Estimated by a model fitted to DFT

| Compound | Case | Functional | Remark | Result |
|---|---|---|---|---|
| bixbyite In2O3 | Te on O's site next to interstitial Fe | ML-predicted HSE06 | shallow levels aren't counted | position of the +8/+6 level above the VBM 0.22 eV |
| α-Al2O3 | Y in place of one Al atom beside substitutional Hf on the Al sublattice | ML-predicted HSE06 | shallow levels aren't counted | -1/-2 level, VBM-referenced 7.95 eV |